Machine-learning estimates, not calculations

With surrogate r²SCAN+rVV10, we obtain for HfC (100)/PtIn2 (111) a work of separation W_sep of 1.34 J/m^2.
With surrogate r²SCAN+rVV10, we obtain for Co2MnSi (111)/Ti2N (111) a work of separation W_sep of 4.28 J/m^2.
With surrogate r²SCAN+rVV10, we obtain for a film of Ag (001) on TiAl-terminated Ti3AlC (001) (remark: this method has passed no lab check, and failed one on pairs that react) a work of separation W_sep of 2.31 J/m^2.
Calculations on FeNi (100)/RbLuSe2 (11-20) with surrogate r²SCAN+rVV10 (remark: this method failed a lab check: work of separation) yield a work of separation W_sep of 1.15 J/m^2.